Estimates, from a fitted model

Columns: ML-estimated band gap [eV]; ML-estimated characteristic Debye temperature [K]; ML-estimated bulk modulus [GPa]
orthorhombic MnTeS (Pbca), 1.10, 260, 45
Na3In3Cd2O8, 3.36, 400, 110
Mg0.79Ni1.21As2O7, 4.04, 500, 110
ScLiSe2, 2.17, 300, 48
OP2, 2.47, 310, 16
Sr7GaH12F5, 3.65, 370, 44
Hf0.94Sn0.06O2, 5.71, 470, 200
Ca0.98Pr0.02MnO3, 1.48, 630, 180
RbMn0.05Eu0.95S2, 1.88, 210, 40
CsHg4Ga5S12, 2.62, 200, 37
monoclinic KBiMn2Te6 (P21), 0.23, 150, 24
LaSiO3, 5.79, 440, 120
La2VNi0.75Co0.25O6, 0.62, 410, 150
Ga3CuGeS7, 2.43, 320, 56
KHoGeS4, 3.10, 230, 29
Sr3Nd3Dy5Se6O27, 4.29, 330, 80
MnAs4 (P-1), 0.29, 380, 80
Y3CuSnS7, 2.19, 300, 66
orthorhombic Sc2S0.6Se2.4 (Pnma), 1.52, 300, 61
Cs3TaBr8O24, 4.43, 190, 16
hexagonal Zn0.99K0.01O (P63mc), 3.26, 420, 140
Ba3GeSb2S7.6Te0.4 (Pnma), 1.77, 220, 32
NdMg2.91Zn0.09P3, 1.17, 400, 62
cubic Rb2NaLaCl6 (Fm-3m), 6.58, 190, 19